However they are worded, all statements below give machine-learned estimates of the named method's results, not calculations or measurements. Some random noise has been added.

The entry for fluorite CaF2 with the Re_Ca substitutional defect sitting right next to Cl at a site normally held by F records the estimated HSE06 binding energy (drop in energy from two distant neutral defects to one neutral pair) as about 0.22 eV.
The estimated HSE06 prediction for the pairwise binding energy of a defect pair in SrTiO3 (I4/mcm) with interstitial Na next to an interstitial Ti atom (remark: all defects neutral) is 0.6 eV.
The entry for the complex formed when the Cl interstitial joins the B2V cluster in germanium records the estimated HSE06 neutral-interstitial binding energy as 4.1 eV.
In estimated r2SCAN+rVV10, the work of separation associated with a layer of Pb(001) on a substrate of rock salt-type TaN(110) with 12.9 atoms/nm² of F sandwiched between them (remark: this method has passed no lab check, and failed one on pairs that react) is 0.4 J/m2.
The short answer is that the estimated r2SCAN relaxed film-substrate work of separation for Fe(110) in contact with BaO-ended cubic perovskite-type BaTiO3(001) across an interface containing Ti at a coverage of 0.60 ML (remark: not checked against measurements) is 1.03 J/m2.
We report the estimated HSE06 incremental interstitial binding energy for the C interstitial trapped by a dopant-vacancy complex of composition Be3V in Si (Fd-3m) (remark: all defects neutral) as 3.7 eV.
The estimated r2SCAN data give the interfacial segregation energy for the Fe interstitial at the Lu (hcp)/Si(001) interface (remark: an idealized interface) as -2.6 eV.
Entry for Co(0001) bonded to corundum-type In2O3(01-12) with H at 0.65 monolayer coverage in between (remark: this method failed a lab check: a work of adhesion's change between two substrates): estimated r2SCAN+rVV10 work of adhesion (energy per area to part the interface into relaxed surfaces, leaving the impurity where the energy is lower) = about 1.20 J/m2.
Estimated r2SCAN+rVV10 predicts the work of adhesion (energy per area to part the interface into relaxed surfaces, leaving the impurity where the energy is lower) for the Sb(0001)/Si-ended W5Si3(110) (W5Si3 structure) interface with Cr at 0.62 monolayer coverage (remark: this method has passed no lab check, and failed one on pairs that react) to be about 1.47 J/m².
For the nearest-neighbour pair of a single Ag interstitial and a single Ag interstitial in SiGe, ordered as zinc blende (the real alloy is random), the pair binding strength (energy by which the neutral pair lies below its separate neutral constituents) at the estimated HSE06 level of theory is about 0.6 eV.
Within estimated HSE06, the association energy (energy released on pairing, with all species neutral) for the 1NN complex of Na on the Mg sublattice with an interstitial Cl atom in rock-salt MgO comes to 1.1 eV.
In the case of ζ-Fe2N-type W2C(111) covered first with 8.2 F atoms per square nanometre and then with Tl(0001) (remark: this method has passed no lab check, and failed one on pairs that react), the relaxed work of separation (cost per unit area of detaching the film, with the impurity on the more favourable face) from estimated r2SCAN+rVV10 is 1.0 J/m2.
The neutral-pair binding energy (positive when the pair is more stable than its separate neutral parts) that estimated HSE06 assigns to the nearest-neighbour configuration of Bi on the O sublattice and Fe on the Ti sublattice in rutile TiO2 is 2.3 eV.
According to estimated r2SCAN, the interface segregation energy for an interface between Ir2Si and Si(110) containing the Ni interstitial (remark: an idealized interface) equals about -1.6 eV.
Note on the Zn(0001)/MoSi2(110) (molybdenum disilicide structure) junction incorporating Cr at a coverage of 1/3 ML (remark: this method has passed no lab check, and failed one on pairs that react): relaxed work of separation with estimated r2SCAN+rVV10 is 3.3 J/m2.
The estimated HSE06 defect-pair binding energy (all species neutral, positive for attraction) for a complex of Ag at a site normally held by N and substitutional C on the N site at nearest-neighbour separation in orthorhombic Si2N2O is about 1.7 eV.
For reference, the estimated HSE06 neutral binding energy (referenced to the two isolated neutral defects, positive if pairing is favoured) for the Au adatom immediately neighbouring a single C adatom in monolayer WS2 is 0.1 eV.
Within the estimated HSE06 approximation, the neutral-state binding energy for As substituting for Se and one Li atom in an interstitial position on neighbouring sites in bulk 2H-WSe2 takes the value 1.41 eV.
